Surrogate-model predictions

2H-AlN, S_N-Sr_Al complex by ML-predicted HSE06 => stabilization energy of the pair in S_N(+1) + Sr_Al(-1) → S_N–Sr_Al(0) 0.56 eV
ZrO2 (P42/nmc), migration of interstitial Ru, tetragonal, charge +3 by surrogate r2SCAN => migration energy 2.77 eV
monoclinic HfO2 (P21/c), Ni-on-Hf substitution as a nearest neighbour of La at a site normally held by Hf by surrogate HSE06 => charge-conserving binding energy for La_Hf(0) + Ni_Hf(+1) → La_Hf–Ni_Hf(+1) 1.05 eV
α-Al2O3, Fe_Al-Na_i pair by estimated HSE06 (remark: shallow levels aren't counted) => energy of the +3/+2 transition above the valence band top 0.06 eV
rutile TiO2, complex of Mg occupying one Ti site and one S atom in place of a host O atom at nearest-neighbour separation by ML-predicted HSE06 (remark: shallow levels aren't counted) => E(0/-2) − E_VBM 1.68 eV
cubic diamond (C), complex of an Ag atom occupying a C site and Si substituting for C by surrogate HSE06 (remark: shallow levels aren't counted) => E(-1/-2) − E_VBM 4.6 eV
BAs, -2 state of interstitially diffusing Se, zinc-blende by surrogate r2SCAN => kinetic barrier to long-range diffusion 1.71 eV
wurtzite GaN, Fe_Ga-Cl_i complex by ML-estimated HSE06 => E_B (neutral) 1.02 eV